- monoclinic NaCu2F4 [C2/c]: ML-r²SCAN estimated band gap in the presence of spin-orbit coupling 0.04 eV
- tetragonal Mg2TaCu24SiSn4 [I-4m2]: ML-r²SCAN reflectance trough wavelength 487 nm
- tetragonal LaCa2Ir2 [I4/mmm]: ML-r²SCAN figure of merit ρ_0λ 22.9 ×10⁻¹⁶ Ω m²
- triclinic CaZn2(AsO4)2 [P-1]: ML-r2SCAN shifted to the HSE06 gap optical anisotropy Δn (589 nm) 0.036
- trigonal Ca15MnC8 [P3m1]: ML-r²SCAN magnetization M 0.076 μB/atom
- rhombohedral La2Si3Au [R-3m]: ML-r²SCAN sound velocity v_T (shear mode) 2.90 km/s
- trigonal AgAsSeO6 [P312]: ML-r²SCAN K 85 GPa
- tetragonal RhTl [P4/mmm]: ML-r2SCAN+rVV10 ε_2^inter(1 eV) 28.7
- orthorhombic Ta5Mo6Fe [Immm]: ML-r²SCAN estimated band gap in the presence of spin-orbit coupling 0.00 eV
- cubic HfFeRuGa [F-43m]: ML-r²SCAN vibrational free energy F_vib at T = 1000 K -389 meV per atom
- R-3m LiRhO2(0001) on F-43m GaAs(111)B: ML-r2SCAN+rVV10 with HSE06 band edges conduction-band offset (LiRhO2 minus GaAs) 0.42 eV
- trigonal KCaZn2(BO3)2H [P-31c]: ML-r²SCAN effective mass of electrons in the (001) plane 0.50 m₀